# Surrogate-model predictions for real and hypothetical materials

Within ML-r2SCAN, BaSrGe2Se4S12 (P-1, triclinic) is found to have a pressure derivative of the band gap of -37 meV/GPa.

TiWO4 (I41/amd) was studied in ML-r2SCAN, where its pressure derivative of the band gap equals -5 meV/GPa.

Within ML-r2SCAN, KScAs2O7 (P-1, triclinic) is found to have a pressure derivative of the band gap of 53 meV/GPa.

Within ML-r2SCAN+rVV10, manganese zinc selenide (MnZn2Se3) (Cc, monoclinic) is found to have a pressure derivative of the band gap of 58 meV/GPa.

Within ML-r2SCAN+rVV10, indium tin telluride (In4SnTe7) (Pmn2_1, orthorhombic) is found to have a pressure derivative of the band gap of -160 meV/GPa.

NaYTeS (R3m) was studied in ML-r2SCAN+rVV10, where its pressure derivative of the band gap equals -54 meV/GPa.

Within ML-r2SCAN+U, Bi2Li3(PO4)6 (Cm, monoclinic) is found to have a pressure derivative of the band gap of 11 meV/GPa.

aluminum selenide (Al7Se10) (R32, rhombohedral) was studied in ML-r2SCAN, where its pressure derivative of the band gap equals 73 meV/GPa.

LiCoSnO4 (Imma) was studied in ML-r2SCAN+U, where its pressure derivative of the band gap equals 12 meV/GPa.

Within ML-r2SCAN+rVV10, ZnMo2O5(SeO3)2 (P-1, triclinic) is found to have a pressure derivative of the band gap of -54 meV/GPa.

potassium rhodium fluoride (KRhF4) (P2_1/c, monoclinic) was studied in ML-r2SCAN, where its pressure derivative of the band gap equals 19 meV/GPa.

N6H6AgBrO4 (Cmcm, orthorhombic) was studied in ML-r2SCAN+rVV10, where its pressure derivative of the band gap equals -87 meV/GPa.